Machine-learning estimates, not calculations

Formula  Symmetry  System  Method  Result
silicon  -  N on Si moving with a neighbouring V_Si in charge state +1  ML-predicted r2SCAN  migration barrier 2.18 eV
rhombohedral LiTaO3  -  interstitially diffusing As, q = -1  estimated HSE06  energy barrier for diffusion (excluding formation) 0.71 eV
orthorhombic YF3  -  B in interstitial configuration, q = +3  ML-estimated r2SCAN  migration barrier 1.23 eV
tetragonal ZrO2  -  Sb interstitial in the +5 charge state  surrogate r2SCAN  activation energy for migration 2.76 eV
ZnTe  -  +2 state of substitutional O on the Te sublattice diffusing with a Te vacancy, zinc-blende  ML-estimated r2SCAN  rate-limiting migration barrier 1.53 eV
GaN  P63mc  Re interstitial in charge state +3, wurtzite  ML-estimated r2SCAN  hopping barrier for long-range diffusion 1.42 eV
SiC  -  interstitially diffusing W carrying total charge +4, 4H  ML-estimated r2SCAN  migration energy 2.25 eV
GaP  -  Ru_int [0], zinc-blende  ML-r2SCAN  migration barrier 0.96 eV
HfO2  -  B_Hf with a neighbouring V_Hf with charge -5, polar orthorhombic  ML-predicted r2SCAN  diffusion barrier 2.19 eV
rock-salt MgO  -  Ge_Mg with a neighbouring V_Mg carrying total charge 0  surrogate r2SCAN  migration barrier 2.56 eV
CdTe  -  +1 state of mobile interstitial Mn, zinc-blende  estimated r2SCAN  migration barrier 0.45 eV
SrTiO3  I4/mcm  migration of interstitial As, tetragonal, charge +5  ML-r2SCAN  migration barrier 1.84 eV